ML-r²SCAN+rVV10 with HSE06 band edges predicts that the Ba₃As₁₄(001)/GdGaO₃(001) heterojunction (remark: 4f levels left out) has a valence-band offset (Ba₃As₁₄ minus GdGaO₃) of 2.08 eV.